# A fitted model's guesses for materials that may not exist (not first-principles results)

When titanium aluminum bismuth oxide (Ti6AlBiO) (space group P4mm) is calculated with ML-DFT (r2SCAN), the formation energy per atom is -0.8 eV atom⁻¹.